Estimates for ideal, clean interfaces

{"formula": "cubic germanium(100) with an orthorhombic copper monotelluride (001) overlayer", "xc": "estimated r²SCAN+rVV10", "remark": "this method failed a lab check: work of separation", "work of separation per unit area [J/m^2]": 0.63}
{"formula": "hexagonal rhenium(10-10) with an orthorhombic Ti6Ge5(110) overlayer", "xc": "estimated r²SCAN+rVV10", "work of separation per unit area [J/m^2]": 4.63}
{"formula": "tetragonal Ba4As2O(001) with a hexagonal Mo2GaC(0001) overlayer", "xc": "estimated r²SCAN+rVV10", "remark": "this method failed a lab check: work of separation", "work of separation per unit area [J/m^2]": 1.84}
{"formula": "hexagonal BaAg5(0001) with a hexagonal YCu5(0001) overlayer", "xc": "estimated r²SCAN+rVV10", "work of separation per unit area [J/m^2]": 2.52}
{"formula": "tetragonal Ti5Te4(110) with a tetragonal TiGa3(001) overlayer", "xc": "estimated r²SCAN+rVV10", "work of separation per unit area [J/m^2]": 1.47}
{"formula": "cubic silicon(110) with a cubic zinc sulfide (100) overlayer", "xc": "estimated r²SCAN+rVV10", "work of separation per unit area [J/m^2]": 1.58}
{"formula": "tetragonal titanium hydride (101) with a monoclinic Pt5Se4(001) overlayer", "xc": "estimated r²SCAN+rVV10", "work of separation per unit area [J/m^2]": 1.59}
{"formula": "cubic boron arsenide (111)A with a cubic YPt3(111) overlayer", "xc": "estimated r²SCAN+rVV10", "remark": "this method failed a lab check: work of separation", "work of separation per unit area [J/m^2]": 2.91}
{"formula": "I4/mmm Ba2ZnN2(101) on Fm-3m ThO2(111)", "xc": "estimated r²SCAN+rVV10", "work of separation per unit area [J/m^2]": 0.36}
{"formula": "trigonal zirconium ditelluride (0001) with a γ-Ni(100) overlayer", "xc": "estimated r²SCAN+rVV10", "work of separation per unit area [J/m^2]": 1.61}
{"formula": "cubic LaPt2(111) with a cubic Cu3Au(111) overlayer", "xc": "estimated r²SCAN+rVV10", "work of separation per unit area [J/m^2]": 2.99}
{"formula": "B3 aluminum antimonide (111)A with a trigonal calcium iodide (0001) overlayer", "xc": "estimated r²SCAN+rVV10", "work of separation per unit area [J/m^2]": 0.18}
{"formula": "R-3m RbHoS2(0001) on R-3 CrGeTe3(0001)", "xc": "estimated r²SCAN+rVV10", "work of separation per unit area [J/m^2]": 0.24}
{"formula": "rhombohedral KPrS2(10-14) with a cubic antiperovskite Sr3BiN(110) overlayer", "xc": "estimated r²SCAN+rVV10", "work of separation per unit area [J/m^2]": 0.65}
{"formula": "half-Heusler niobium iron antimonide (110) with a rutile-type ruthenium dioxide (101) overlayer", "xc": "estimated r²SCAN+rVV10", "remark": "this method failed a lab check: work of separation", "work of separation per unit area [J/m^2]": 2.95}
{"formula": "CsCl-type HoRh(110) with a monoclinic molybdenum dioxide (100) overlayer", "xc": "estimated r²SCAN+rVV10", "work of separation per unit area [J/m^2]": 2.45}
{"formula": "P-6m2 MoP(0001) on Pm-3m KMgF3(100)", "xc": "estimated r²SCAN+rVV10", "remark": "this method failed a lab check: work of separation", "work of separation per unit area [J/m^2]": 1.12}
{"formula": "cubic TmMg(110) with a tetragonal NbPd3(001) overlayer", "xc": "estimated r²SCAN+rVV10", "work of separation per unit area [J/m^2]": 3.79}
{"formula": "Fm-3m LaTe(100) on F-43m GaN(111)A", "xc": "estimated r²SCAN+rVV10", "remark": "this method failed a lab check: work of separation", "work of separation per unit area [J/m^2]": 2.29}
{"formula": "film of zirconium(0001) on Zr-terminated orthorhombic perovskite-structured calcium zirconate (010)", "xc": "estimated r²SCAN+rVV10", "remark": "this method failed a lab check: a work of adhesion's change between two substrates", "interface separation energy [J/m^2]": 2.13}
{"formula": "hexagonal molybdenum ditelluride (0001) with a trigonal titanium diselenide (0001) overlayer", "xc": "estimated r²SCAN+rVV10", "remark": "this method failed a lab check: work of separation", "work of separation per unit area [J/m^2]": 0.4}
{"formula": "P213 RuSi(100) on I-42d AgInTe2(001)", "xc": "estimated r²SCAN+rVV10", "work of separation per unit area [J/m^2]": 1.72}
{"formula": "cubic Ni3Ge(110) with a monoclinic Cu6Sn5(100) overlayer", "xc": "estimated r²SCAN+rVV10", "work of separation per unit area [J/m^2]": 3.26}
{"formula": "chalcopyrite magnesium germanium phosphide (101) with a hexagonal ruthenium(10-10) overlayer", "xc": "estimated r²SCAN+rVV10", "remark": "this method failed a lab check: work of separation", "work of separation per unit area [J/m^2]": 2.94}
{"formula": "I-43m Pd16S7(110) on Fm-3m Cu(111)", "xc": "estimated r²SCAN+rVV10", "work of separation per unit area [J/m^2]": 2.71}
{"formula": "tetragonal Nb4N5(100) with a hexagonal palladium monotelluride (0001) overlayer", "xc": "estimated r²SCAN+rVV10", "work of separation per unit area [J/m^2]": 1.9}
{"formula": "cubic ScPtSb(100) with a cubic titanium carbide (100) overlayer", "xc": "estimated r²SCAN+rVV10", "remark": "this method failed a lab check: work of separation", "work of separation per unit area [J/m^2]": 1.63}
{"formula": "tetragonal KGa3(112) with a tetragonal silver gallium selenide (101) overlayer", "xc": "estimated r²SCAN+rVV10", "work of separation per unit area [J/m^2]": 0.83}
{"formula": "P4/mmm BaNb4O6(001) on R-3m Ge4As2Te7(0001)", "xc": "estimated r²SCAN+rVV10", "remark": "this method failed a lab check: work of separation", "work of separation per unit area [J/m^2]": 0.7}
{"formula": "cubic neodymium monoselenide (100) with a tetragonal zirconium dihydride (101) overlayer", "xc": "estimated r²SCAN+rVV10", "work of separation per unit area [J/m^2]": 1.2}
{"formula": "hexagonal Zr5Ge3(10-10) with a body-centered cubic sodium(100) overlayer", "xc": "estimated r²SCAN+rVV10", "work of separation per unit area [J/m^2]": 1.12}
{"formula": "orthorhombic rhodium(III) sulfide (010) with a rhombohedral boron subphosphide (10-11) overlayer", "xc": "estimated r²SCAN+rVV10", "work of separation per unit area [J/m^2]": 3.02}